Estimates from a network trained on simulations for possibly hypothetical materials:

According to ML-DFT-r2SCAN, a-Mg–Si (67 at.% Mg and 33 at.% Si) (remark: a learned potential made the glass) has a density of 2.1 g/cm³.